We used a machine-learned model to estimate what the named method would give for every value below; these are not calculations or measurements. Some random noise has been added.

The ML-predicted HSE06 data give the pair binding energy for SiGe, ordered as zinc blende (the real alloy is random) with Mn on the Ge sublattice sitting right next to one vanadium atom in an interstitial position (remark: all defects neutral) as 2.76 eV.
The pair binding energy (neutral charge states, negative if unbound) for Na at an interstitial site and the Mn_Ge substitutional defect on neighbouring sites in SiGe (F-43m), according to ML-predicted HSE06, is 1.7 eV.
For a vacancy whose nearest neighbours include one In and one Sn in germanium, the total binding energy (energy released on assembling the neutral cluster from isolated neutral defects) at the ML-predicted HSE06 level of theory is about 1.9 eV.
The short answer is that the ML-predicted HSE06 neutral-pair binding energy for a complex of interstitial Co and a single Cl atom replacing Si at nearest-neighbour separation in silicon is about 1.92 eV.
This section concerns a vacancy whose nearest neighbours include three C in silicon with interstitial Pd attached, whose capture energy (drop in energy on adding one neutral interstitial to the neutral cluster) in ML-predicted HSE06 is 3.1 eV.
The ML-predicted HSE06 data give the pair stabilization energy (energy saved by combining two neutral defects into a neutral complex) for the first-neighbour pair formed by Fe on the Si sublattice and one Ni atom in an interstitial position in SiGe, ordered as zinc blende (the real alloy is random) as 1.63 eV.
The entry for a dopant-vacancy complex of composition N3TeV in germanium records the ML-predicted HSE06 overall cluster binding energy (all species neutral, positive when more stable than the fully separated parts) as 8.1 eV.
The pair stabilization energy (energy saved by combining two neutral defects into a neutral complex) for a single vacancy and a single Te atom replacing Ge side by side in Ge, according to ML-predicted HSE06, is 2.45 eV.
ML-predicted HSE06 predicts the defect binding energy (pair and separate parts all uncharged, positive means bound) for the 1NN complex of substitutional Nb on the Si site with the Na_i defect in SiGe (F-43m) to be 1.2 eV.
As for the 1NN complex of substitutional Se with a substitutional Ca atom in Ge, the neutral-state binding energy with ML-predicted HSE06 comes out at 2.4 eV.
Q: What is the ML-predicted HSE06 neutral-pair binding energy (positive when the pair is more stable than its separate neutral parts) for a pair of adjacent defects in SiGe, ordered as zinc blende (the real alloy is random) comprising a single H interstitial and Zn on the Si sublattice? A: 1.90 eV.
ML-predicted HSE06 puts the pairwise binding energy for a substitutional O atom with Cu at an interstitial site as its nearest neighbour in Si (Fd-3m) (remark: all defects neutral) at 1.7 eV.
The ML-predicted HSE06 prediction for the neutral binding energy (referenced to the two isolated neutral defects, positive if pairing is favoured) of a complex of the Zr interstitial and Hf on the Si sublattice at nearest-neighbour separation in Si is 1.4 eV.
For the neutral-pair binding energy of silicon containing one Co atom in an interstitial position and a single W atom replacing Si as nearest neighbours, ML-predicted HSE06 yields 1.72 eV.
